# Properties predicted by machine learning for real and hypothetical materials

- 2L-V2Se: ML-r²SCAN+rVV10 (remark: this method failed a lab check) work of adhesion 0.489 J/m2
- HfScPt2 (Cmmm): ML-r2SCAN bulk modulus B0 168 GPa